Estimated by a model fitted to DFT

zinc-blende SiGe, lithium interstitial neighboring a vanadium interstitial, compositionally ordered alloy by ML-predicted hybrid DFT (HSE06) (remark: shallow levels aren't counted) => ε(2+/+) − E_v 0.54 eV
4H-silicon carbide, carbon-site aluminum neighboring silicon-site titanium by ML-hybrid DFT (HSE06) (remark: shallow levels aren't counted) => E_c − ε(+/0) 2.22 eV
wurtzite GaN in P63mc, Al on Ga's site next to interstitial C by ML-estimated hybrid DFT (HSE06) => complex binding energy (Al_Ga^{×} + C_i^{••} ⇌ (Al_Ga-C_i)^{••}, positive if bound) 0.16 eV
magnesia, carbon interstitial neighboring a chromium interstitial by estimated hybrid DFT (HSE06) => complex binding energy (C_i^{×} + Cr_i^{•} ⇌ (C_i-Cr_i)^{•}, positive if bound) 1.35 eV